{"compound": "CsIrCl6", "space_group": "R-3m", "method": "ML-DFT-HSE06", "predicted bandgap energy [eV]": 0.77}
{"compound": "orthorhombic Rb2NbNiMo4", "space_group": "Fddd", "method": "ML-DFT-HSE06", "predicted bandgap energy [eV]": 0.00}
{"compound": "triclinic GeTeS4", "space_group": "P1", "method": "ML-DFT-HSE06", "predicted bandgap energy [eV]": 2.38}
{"compound": "triclinic C16H13BrO", "space_group": "P-1", "method": "ML-DD-r2SCANH with spin-orbit coupling", "predicted bandgap energy [eV]": 4.82}
{"compound": "Mg4InAlAs2Se4", "space_group": "C2", "method": "ML-G0W0 with spin-orbit coupling", "predicted bandgap energy [eV]": 2.96}
{"compound": "Mg2MnMo2O8", "space_group": "P2/c", "method": "ML-DFT-HSE06", "predicted bandgap energy [eV]": 1.88}
{"compound": "triclinic BaTa2(CdO4)2", "space_group": "P-1", "method": "ML-DFT-HSE06", "predicted bandgap energy [eV]": 4.69}
{"compound": "rhombohedral ordered ZnTe0.8Se0.2", "space_group": "R3m", "method": "ML-HSE06+D3", "predicted bandgap energy [eV]": 1.79}
{"compound": "rhombohedral BaGe7Te8", "space_group": "R3m", "method": "ML-GW (G0W0 from r2SCAN)", "predicted bandgap energy [eV]": 0.87}
{"compound": "monoclinic Ge3TeSe", "space_group": "P21/m", "method": "ML-DFT-HSE06", "predicted bandgap energy [eV]": 0.07}
{"compound": "orthorhombic CsPaF6", "space_group": "Cmme", "method": "ML-GW (G0W0 from r2SCAN)", "predicted bandgap energy [eV]": 9.23}
{"compound": "triclinic Cs6RbSiAs7S15", "space_group": "P-1", "method": "ML-DFT-HSE06", "predicted bandgap energy [eV]": 2.86}
{"compound": "monoclinic C6H6AsBr", "space_group": "P21/m", "method": "ML-DFT-HSE06", "predicted bandgap energy [eV]": 3.87}
{"compound": "orthorhombic Rb18Bi8Sb7As7", "space_group": "Cmce", "method": "ML-DFT-HSE06", "predicted bandgap energy [eV]": 1.05}
{"compound": "monoclinic C7H8O2", "space_group": "P21/c", "method": "ML-DFT-HSE06", "predicted bandgap energy [eV]": 4.38}
{"compound": "tetragonal BaNiIrSi2", "space_group": "I-4m2", "method": "ML-DFT-HSE06", "predicted bandgap energy [eV]": 0.00}
{"compound": "orthorhombic copper monosulfide", "space_group": "Pbca", "method": "ML-DFT-HSE06", "predicted bandgap energy [eV]": 0.39}
{"compound": "tetragonal MnTiN2", "space_group": "I-42d", "method": "ML-DFT-HSE06", "predicted bandgap energy [eV]": 2.14}
{"compound": "rhombohedral Y6AsO12", "space_group": "R-3", "method": "ML-DFT-HSE06", "predicted bandgap energy [eV]": 0.00}
{"compound": "orthorhombic LaMn2SiN", "space_group": "Cmcm", "method": "ML-DFT-HSE06", "predicted bandgap energy [eV]": 0.00}
{"compound": "trigonal BaCaGa4Te8", "space_group": "P-31m", "method": "ML-DFT-HSE06", "predicted bandgap energy [eV]": 1.02}
{"compound": "monoclinic sodium orthoniobate", "space_group": "Pc", "method": "ML-DFT-HSE06", "predicted bandgap energy [eV]": 5.52}
{"compound": "Cd6Cu4SiGe6S22", "space_group": "R-3m", "method": "ML-DFT-HSE06", "predicted bandgap energy [eV]": 1.44}
{"compound": "Sc4Te3S3", "space_group": "Pmc21", "method": "ML-GW (G0W0 from r2SCAN)", "predicted bandgap energy [eV]": 1.35}
{"compound": "orthorhombic BaCuCrTe3", "space_group": "Cmcm", "method": "ML-DFT-HSE06", "predicted bandgap energy [eV]": 0.00}
{"compound": "monoclinic K2Rb(SeS3)2", "space_group": "C2/m", "method": "ML-DFT-HSE06", "predicted bandgap energy [eV]": 0.50}
{"compound": "monoclinic Na2C3O5N4", "space_group": "P21/c", "method": "ML-DFT-HSE06", "predicted bandgap energy [eV]": 3.04}
{"compound": "Cd16Cr7N24S", "space_group": "Pm", "method": "ML-DFT-HSE06", "predicted bandgap energy [eV]": 1.35}
{"compound": "triclinic C2H8Ge4O6Ca", "space_group": "P-1", "method": "ML-DFT-HSE06", "predicted bandgap energy [eV]": 4.33}
{"compound": "monoclinic Rb2AgNbO4", "space_group": "P21", "method": "ML-HSEsol", "predicted bandgap energy [eV]": 4.10}
{"compound": "Cd2Hg2PI5", "space_group": "Pm", "method": "ML-DFT-HSE06", "predicted bandgap energy [eV]": 2.20}
{"compound": "monoclinic MgYF5", "space_group": "C2/c", "method": "ML-DFT-HSE06", "predicted bandgap energy [eV]": 9.67}